Estimated by a model fitted to DFT

ML-predicted r2SCAN+rVV10 gives the ScPt$_{3}$(110)/TaSi$_{2}$(10$\bar{1}$0) interface a work of separation W$_{sep}$ of 5.1 J/m2.
ML-predicted r2SCAN+rVV10 predicts that the LaNi$_{2}$(100)/Zr$_{3}$GeO$_{8}$(001) interface (remark: this method failed a lab check: work of separation) has a work of separation W$_{sep}$ of 2.5 J/m2.
ML-predicted r2SCAN+rVV10 gives the Cu$_{2}$CdSiS$_{4}$(010)/FeSi$_{2}$(110) interface a work of separation W$_{sep}$ of 1.2 J/m2.
ML-predicted r2SCAN+rVV10 gives the B$_{13}$C$_{2}$(01$\bar{1}$2)/LaZn(110) interface a work of separation W$_{sep}$ of 3.5 J/m2.
ML-predicted r2SCAN+rVV10 predicts that the NbB$_{2}$(0001)/CoGe(001) interface has a work of separation W$_{sep}$ of 4.6 J/m2.
ML-predicted r2SCAN+rVV10 gives the Co$_{2}$Al$_{9}$(001)/NiAs(10$\bar{1}$0) interface a work of separation W$_{sep}$ of 2.1 J/m2.
ML-predicted r2SCAN+rVV10 gives the HoTe(100)/AlSb(110) interface (remark: this method failed a lab check: work of separation) a work of separation W$_{sep}$ of 0.9 J/m2.
ML-predicted r2SCAN+rVV10 gives Fm-3m HfN(100) on I4/mmm WSi2(001) a work of separation W$_{sep}$ of 3.1 J/m2.
ML-predicted r2SCAN+rVV10 gives the Ti$_{5}$Si$_{3}$(10$\bar{1}$0)/SiO$_{2}$(110) (I$\bar{4}$2d) interface (remark: this method failed a lab check: work of separation) a work of separation W$_{sep}$ of 2.7 J/m2.
ML-predicted r2SCAN+rVV10 gives Fm-3m ScSb(100) on Ima2 Sr2In2O5(100) (remark: this method failed a lab check: work of separation) a work of separation W$_{sep}$ of 1.8 J/m2.
ML-predicted r2SCAN+rVV10 gives P63/mmc Cd(0001) on P6/mmm ThNi2(10-11) a work of separation W$_{sep}$ of 1.9 J/m2.
ML-predicted r2SCAN+rVV10 gives the Pb(100)/YSi(010) interface a work of separation W$_{sep}$ of 1.4 J/m2.